Estimated by a model fitted to DFT

Compound, Method, Remark, Work of separation [J/m²]
trigonal GeO2(10-11) with a tetragonal FeNi(100) overlayer, ML-predicted r²SCAN+rVV10, this method failed a lab check: work of separation, 2.37
P63/mmc BN(0001) on I-4 BAsO4(100), ML-predicted r²SCAN+rVV10, -, 0.23
Pca21 HfO2(110) on Ia-3 Ho2O3(110), ML-predicted r²SCAN+rVV10, -, 3.2
cubic Rb2Se(111) with a cubic VH2(111) overlayer, ML-predicted r²SCAN+rVV10, this method failed a lab check: work of separation, 0.3